Calculated results with some random noise added

approximate HSE06 run on polar orthorhombic HfO2, C_O-Si_Hf complex (remark: some electrons of C_O–Si_Hf(-4) may be the host's own) finished: binding energy (positive if they attract) (C_O(-2) + Si_Hf(-2) → C_O–Si_Hf(-4)) = 0.36 eV
approximate r2SCAN run on ZrO2, +3 state of In in interstitial configuration, monoclinic finished: kinetic barrier to long-range diffusion (within the (-1 0 2) plane) = 1.82 eV